Estimated by a model fitted to DFT

formula & space group & system & theory & result \\
\hline
monoclinic HfO2 & P21/c & Zr on the Hf sublattice adjacent to Cd substituting for Hf & ML-predicted HSE06 & stabilization energy of the pair in Cd_Hf(0) + Zr_Hf(0) → Cd_Hf–Zr_Hf(0) 0.07 eV \\
beta-Ga2O3 & C2/m & complex of an extra Ga atom between lattice sites and the Sc-on-Ga substitution at nearest-neighbour separation & estimated HSE06 & binding energy (attraction positive) for Sc_Ga(0) + Ga_i(+1) → Sc_Ga–Ga_i(+1) 0.22 eV \\
wurtzite GaN & P63mc & Na_Ga-Fe_i pair & ML-predicted HSE06 & binding energy evaluated at the conduction band's bottom 1.12 eV \\
alpha-Al2O3 & - & Zr on Al's site next to interstitial F & estimated HSE06 & binding energy for Zr_Al(-1) + F_i(-1) → Zr_Al–F_i(-2) 0.41 eV \\
4H-SiC & P63mc & vanadium (V, which isn't a vacancy) on Si's site next to interstitial Cu & surrogate DFT-HSE06 & binding energy (positive if they attract) (between neutral defects) 2.05 eV \\
zircon, ZrSiO4 & - & Be substituting for Si next to an extra, interstitial Cu atom & estimated HSE06 & fixed-charge binding energy (q = +2) 1.48 eV \\
antiferrodistortive SrTiO3 & - & Ge in place of one Sr atom next to Zn in place of one Sr atom & estimated HSE06 & defect-pair binding energy for Ge_Sr(0) + Zn_Sr(0) → Ge_Sr–Zn_Sr(0) 0.25 eV \\
cuprite Cu2O & - & S on O's site next to a vacancy of O & estimated HSE06 & binding energy of the +1 complex 0.19 eV \\
HfZrO4 & Pc & one Ca atom in place of a host Zr atom as a nearest neighbour of one Ge atom in place of a host Hf atom, an ordered alloy & surrogate HSE06 & neutral complex dissociation energy 0.82 eV \\
zinc-blende GaP & - & C_P-Fe_i pair & ML-HSE06 & pair binding energy (C_P(-1) + Fe_i(+1) → C_P–Fe_i(0)) 0.68 eV \\
wurtzite AlN & P63mc & vacant N site and one Br atom in place of a host N atom side by side & ML-HSE06 & binding energy (positive if they attract) (Fermi level at the conduction band's bottom) 1.69 eV \\
zinc-blende InP & - & nearest-neighbour pair of B substituting for In and substitutional Re on the In site & ML-predicted HSE06 & charge-conserving binding energy for B_In(0) + Re_In(0) → B_In–Re_In(0) -0.02 eV \\
zincite (ZnO) & - & complex of arsenic in place of one zinc atom and iron in place of one zinc atom & ML-HSE06 & energy released by the reaction As_Zn(+1) + Fe_Zn(0) → As_Zn–Fe_Zn(+1) 0.22 eV \\
wurtzite BeO & - & complex of gallium replacing a beryllium atom and magnesium substituting for beryllium & ML-estimated HSE06 & binding energy (positive if they attract) (Ga_Be(+1) + Mg_Be(0) → Ga_Be–Mg_Be(+1)) -0.04 eV \\
alpha-quartz GeO2 & - & nearest-neighbour configuration of C occupying one Ge site and substitutional Hf on the Ge site & surrogate HSE06 & binding energy of the pair in charge state 0 0.51 eV \\
diamond-cubic Ge & Fd-3m & complex of Zn substituting for Ge and Ga on the Ge sublattice at nearest-neighbour separation & ML-HSE06 & binding energy for Ga_Ge(-1) + Zn_Ge(-2) + h⁺ → Ga_Ge–Zn_Ge(-2) -0.38 eV \\
hexagonal BN & - & Na substituting for B paired with substitutional I on the N site at nearest-neighbour distance & ML-HSE06 & binding energy (positive if they attract) (I_N(+2) + Na_B(-2) → I_N–Na_B(0)) 4.32 eV \\
zinc-blende CdTe & F-43m & complex of a single Ca atom replacing Cd and the Mn-on-Cd substitution at nearest-neighbour separation & ML-HSE06 & binding energy evaluated at mid-gap 0.11 eV \\
diamond cubic Si & Fd-3m & substitutional In on the Si sublattice next to interstitial Mn & surrogate HSE06 & binding energy (positive if they attract) (In_Si(-1) + Mn_i(+2) → In_Si–Mn_i(+1)) 1.15 eV \\
bixbyite Y2O3 & - & complex of a Ge atom occupying an Y site and substitutional Sc on the Y sublattice & ML-HSE06 & equilibrium binding energy at the conduction band's bottom -0.05 eV \\
ceria (CeO2) & Fm-3m & substitutional Si on the Ce site and one Zn atom in place of a host Ce atom side by side & surrogate HSE06 & complex binding energy, Si_Ce(+1) + Zn_Ce(+1) → Si_Ce–Zn_Ce(+2) 0.7 eV \\
zinc-blende GaAs & - & As-on-Ga substitution next to a single I atom replacing As & ML-HSE06 & fixed-charge binding energy for As_Ga(0) + I_As(0) → As_Ga–I_As(0) 0.98 eV \\
α-quartz SiO2 & - & nearest-neighbour pair of one As atom in place of a host O atom and the Be-on-Si substitution & ML-predicted HSE06 & association energy for As_O(+2) + Be_Si(0) → As_O–Be_Si(+2) 6.56 eV \\
zinc-blende ZnS & - & one Be atom in place of a host Zn atom paired with substitutional Al on the Zn site at nearest-neighbour distance & ML-predicted HSE06 & binding energy for all-neutral constituents 0.06 eV \\